Surrogate-model predictions:

compound; space group; case; method; remark; result
Al0.75Ga0.25P/Al0.125Ga0.875As0.625P0.375 on AlP(001); -; -; ML-HSE06 with spin–orbit coupling; this method failed a lab check; valence band offset Ev(Al0.75Ga0.25P) − Ev(Al0.125Ga0.875As0.625P0.375) -0.85 eV
film of a-Be0.9Zr0.1O1.1 on GaN; -; -; ML-r²SCAN with hybrid band edges; "a learned potential made the glass; this method failed a lab check"; conduction band offset (Be0.9Zr0.1O1.1 relative to GaN) 2.69 eV
film of In (110) on VNi3 (101); -; -; ML-r²SCAN+rVV10; this method failed a lab check; interfacial work of separation 3.42 J/m2
YNi5Si2(011) slab; Immm; -; ML-r²SCAN; -; WF 3.33 eV
a-Ge0.39As0.17Se0.44; -; -; ML-r²SCAN+D3; a learned potential made the glass; predicted electronic band gap ignoring tail states 1.40 eV
MgAg on Si(110); -; -; ML-r²SCAN with HSE06 band edges; this method failed a lab check; electron injection barrier 0.58 eV
Pb2YInS4; I-42m; -; ML-r²SCAN; -; electron band mass 0.34 m0
BaNd2O4; Cmcm; (130) surface; ML-r²SCAN; -; surface energy per unit area 0.73 J/m2